Learned estimates of DFT results for real and hypothetical materials (not calculations)

Ag5Rh6Hf (space group Cmmm) by ML-r²SCAN → resistivity times mean free path along best axis 9.5 ×10⁻¹⁶ Ω m²